# Properties predicted by machine learning for materials that may not exist (not calculations)

ML-r2SCAN+rVV10 with HSE06 band edges run on monolayer PbI2 on HfTe2 (remark: this method failed a lab check) finished: E_c − E_F at the interface = 0.64 eV
ML-r2SCAN+U run on ScAlV2O6 [#1] finished: predicted energy gap = 1.25 eV